Wherever a method is named below, the value is a machine-learned estimate of what it would give, not a calculation or measurement. Some random noise has been added.

In the estimated r2SCAN+rVV10 description of a layer of Pd(111) on a substrate of Hf-ended SrHfO3(101) (orthorhombic perovskite structure) with F impurities at 1.4e15 cm⁻² sandwiched between them (remark: this method failed a lab check: a work of adhesion's change between two substrates), the relaxed work of separation is about 1.77 J/m2.
Density functional theory with estimated r2SCAN+rVV10 puts the interfacial work of separation for Ni(111) on BaF2(111) (fluorite structure) with 4.6 F atoms per square nanometre where the two meet (remark: this method failed a lab check: a work of adhesion's change between two substrates) at about 0.5 J/m2.
Using estimated r2SCAN+rVV10, we find that the relaxed work of separation for an interface holding Zr impurities at 1.2e15 cm⁻² between Cd(0001) and polar orthorhombic hafnia-type ZrO2(100) (remark: this method failed a lab check: a work of adhesion's change between two substrates) is 2.4 J/m².
Applied to Ba(110) bonded to rock salt-type VC(110) with 2.33 ML of P in between (remark: this method has passed no lab check, and failed one on pairs that react), estimated r2SCAN+rVV10 gives the work of separation (relaxed separated slabs minus the joined interface, per unit area, with the impurity on its preferred side) as 1.1 J/m2.
For the work of adhesion (energy per area to part the interface into relaxed surfaces, leaving the impurity where the energy is lower) for TiN(001) on ilmenite-type ZnTiO3(10-14) with 1.2e15 atoms/cm² of Cl trapped beneath the film (remark: this method failed a lab check: a work of adhesion's change between two substrates), the estimated r2SCAN+rVV10 value is 0.6 J/m2.
For the Ta(110)/Al2O3(11-20) (corundum structure) stack with 9.8e14 atoms/cm² of B between the layers (remark: not checked against measurements), the relaxed film-substrate work of separation at the estimated r2SCAN level of theory is 1.2 J/m2.
Applied to the In(101)/TaN-ended Ta2N(-12-11) (ε-Fe2N structure) interface after the addition of 11.8 atoms/nm² of C (remark: not checked against measurements), estimated r2SCAN gives the work of separation as 0.78 J/m².
Note on the Ru(0001)/lithium niobate-type LiTaO3(10-10) junction incorporating 6.4e14 atoms/cm² of F (remark: this method failed a lab check: a work of adhesion's change between two substrates): relaxed work of adhesion with estimated r2SCAN+rVV10 is 1.87 J/m2.
The predicted relaxed work of separation for an overlayer of Sn(100) on rhombohedral trifluoride-type AlF3(01-12) with 0.20 ML of S at the buried interface (remark: not checked against measurements), using estimated r2SCAN, is about 0.33 J/m2.
Entry for the Cu(001)/4H-type SiC(11-20) stack with 0.88 ML of C between the layers (remark: this method failed its lab check): estimated r2SCAN+rVV10 relaxed work of separation (cost per unit area of detaching the film, with the impurity on the more favourable face) = 0.9 J/m2.
Result for rock salt-type TiC(110) covered first with Zr at a coverage of 0.20 ML and then with Co(0001) (remark: not checked against measurements), estimated r2SCAN level, work of separation: 4.8 J/m2.
In the case of Al(001) on B-ended aluminium diboride-type AlB2(0001) with an amount of N equivalent to 1.09 ML trapped beneath the film (remark: not checked against measurements), the work of separation from estimated r2SCAN is about 0.1 J/m².
The estimated r2SCAN+rVV10 data give the relaxed separation work for Au(111) on bixbyite-type Sc2O3(110) with F at an areal density of 11.7 nm^-2 between them (remark: this method failed a lab check: a work of adhesion's change between two substrates) as about 1.6 J/m2.
The predicted impurity-modified work of separation for the interface between Mo(110) and CaO(110) (rock salt structure) containing Cl at a dose of 9.3e14 cm^-2 (remark: this method failed a lab check: a work of adhesion's change between two substrates), using estimated r2SCAN+rVV10, is 0.8 J/m².
Turning to the Rh(001)/HfO2(001) (tetragonal zirconia structure) boundary decorated with C at 11.0 atoms per nm² (remark: this method failed a lab check: a work of adhesion's change between two substrates), the estimated r2SCAN+rVV10 relaxed work of separation (impurity left on the energetically preferred surface) amounts to 0.90 J/m².
